The numbers that follow are not calculations or measurements: all are machine-learned estimates of what the specified method would give. Some random noise has been added.

For the complex binding energy for neutral pair from neutral constituents (isolated defects minus complex) of Bi on Si's site next to interstitial Sc in α-quartz SiO2 (P3221), surrogate hybrid DFT (HSE06) yields 5.8 eV.
For Co_Ga–Y_Ga in CuAu-type InGaAs₂ (ordered alloy phase), we find the surrogate hybrid DFT (HSE06) association energy (energy cost of separating the pair) for neutral pair from neutral constituents to be about 0.6 eV.
The surrogate DFT (r2SCAN) prediction for the segregation energy (final minus initial energy as the dopant leaves the semiconductor interior for the best interface site) of one lithium atom in an interstitial position at the buried interface of Ir2Si (Co2Si type)-covered Si (110) (remark: an idealized interface) is -0.76 eV.
Our surrogate DFT (r2SCAN) estimate of the segregation energy (negative when the best interface site is more stable than a site inside the semiconductor) for a single hydrogen interstitial sitting between the Y2Au film and the Si (110) surface (remark: an idealized interface) is -2.1 eV.
Property: work of separation; system: an interface holding 3.6 atoms of chlorine per square nanometre between In (101) and molybdenum disilicide-structured WSi2 (001) (remark: not checked against measurements); surrogate DFT (r2SCAN) value: about 0.7 J m-2.
Our surrogate hybrid DFT (HSE06) estimate of the Eb (neutral pair from neutral constituents, energy cost of separating the pair) for the Cd_Si–Fe_Ge pair in zinc-blende SiGe (F-43m, chemically ordered alloy) is 0.3 eV.
The segregation energy (best interface site versus semiconductor bulk, negative values favour pile-up) obtained with surrogate DFT (r2SCAN) for the Hf_i defect at the boundary between Ge (111) and a film of Sn (white tin) (remark: an idealized interface) is about -2.5 eV.
At the surrogate r2SCAN+rVV10 level, the separation energy per unit area (after relaxation, impurity kept on the side that minimizes the energy) for Ti (0001) deposited over carbon at an areal density of 7.3 nm^-2 on niobium monoxide-structured NbO (110) (remark: this method has passed no lab check, and failed one on pairs that react) is 3.9 J m-2.
For the vacancy-centred BiV cluster in Ge after capturing the Na_i defect (remark: all defects neutral), the interstitial trapping energy expected from surrogate hybrid DFT (HSE06) is about 1.35 eV.
